Machine-learning estimates, not calculations

* hexagonal GaN, As-Cd pair (AsGa–CdGa): surrogate HSE06 binding energy (positive if they attract) (As_Ga(0) + Cd_Ga(-1) → As_Ga–Cd_Ga(-1)) 0.25 eV
* wurtzite AlN in P6₃mc, C-Nb pair (CAl–NbAl): ML-HSE06 binding energy (positive if they attract) (between neutral defects) 1.88 eV
* baddeleyite-type HfO₂, W-Li pair (W_Hf–Liᵢ): ML-predicted HSE06 (remark: shallow levels aren't counted) transition level above valence band (+3/+2) 2.63 eV
* θ-Al2O3 in C2/m, Cu on Al's site next to Nb on Al's site: ML-predicted HSE06 (remark: shallow levels aren't counted) transition level above valence band (-1/-2) 5.44 eV
* monoclinic ZrO₂, Lu-Y pair (LuZr–YZr): ML-HSE06 binding energy (positive if they attract) (Lu_Zr(0) + Y_Zr(0) → Lu_Zr–Y_Zr(0)) 1.03 eV
* alpha-quartz SiO₂ in P3₂21, Ba-K pair (Ba_Si–Kᵢ): ML-HSE06 binding energy (positive if they attract) (Ba_Si(-1) + K_i(+1) → Ba_Si–K_i(0)) 2.03 eV
* Si-I, Ag-Al pair (AgSi–AlSi): ML-predicted HSE06 (remark: shallow levels aren't counted) transition level above valence band (+1/0) 0.11 eV
* 4H-SiC, Be-Na pair (Be_Si–Naᵢ): ML-predicted HSE06 binding energy (positive if they attract) (Fermi level at the conduction band's bottom) 1.7 eV